{"formula": "Si(110) [Fd-3m] on a ZnSb2O6(100) [P42/mnm] substrate", "xc": "ML-r²SCAN+rVV10", "interfacial dipole [eV]": -1.2}
{"formula": "YTaO4(001) [P2/c] on a WS2(0001) [P63/mmc] substrate", "xc": "ML-r²SCAN+rVV10", "interfacial dipole [eV]": 0.1}
{"formula": "PbS(100) [Fm-3m] on a Ca3Ti2O7(100) [Cmc21] substrate", "xc": "ML-r²SCAN+rVV10", "interfacial dipole [eV]": 1.5}
{"formula": "ZrSiO4(100) [I41/amd] on a TaRuSb(110) [F-43m] substrate", "xc": "ML-r²SCAN+rVV10", "interfacial dipole [eV]": -0.1}